1. VB on a Ga2AsSb (001) substrate: ML-DFT (r2SCAN) areal energy density of the interface 2.12 J/m2
2. ScCu4Ga (F-43m), (110) surface plane: ML-RPBE CH3 adsorption energy (RPBE) 0.52 eV